Approximate values: calculated results with some random noise added.

Turning to the interface of In0.6875Ga0.3125As0.5Sb0.5 with In0.25Al0.75As0.3125Sb0.6875 (substrate: InAs(001)), the approximate HSE06 with spin–orbit coupling valence band step from In0.25Al0.75As0.3125Sb0.6875 to In0.6875Ga0.3125As0.5Sb0.5 amounts to about 0.26 eV.
According to approximate DFT-HSE06, the charge-state transition level (2+/1+) referenced to the VBM for In on Hf's site next to Si on Hf's site in monoclinic HfO2 (P21/c) (remark: the host may rearrange around In_Hf–Si_Hf(+1); the host may rearrange around In_Hf–Si_Hf(+2)) equals about -0.03 eV.
The short answer is that the approximate PBE0 charge-state transition level (1+/0) referenced to the VBM for a lanthanum dopant on a hafnium site in ordered Hf0.5Zr0.5O2 (Pc, ordered arrangement of the alloy atoms) (remark: the host may rearrange around La_Hf(+1)) is about 0.84 eV.
With the approximate DFT-HSE06 functional, the E_mig within the (-1 0 2) plane for Mg_i migration in monoclinic HfO2 (P2_1/c, charge state +2) works out to about 2.59 eV.
For a La3Sc electrode on a-ZrO2 (remark: a learned potential made the glass), the W_sep (unrelaxed) at the approximate DFT-r2SCAN level of theory is about 4.0 J/m2.
Estimated lowest energy found at a separation of 4.71 Å relative to the nearest-neighbor pair (charge state +2) for the tin–sulfur complex (Sn_Ge–S_Ge) in diamond-cubic Ge (approximate DFT-r2SCAN): 0.36 eV.
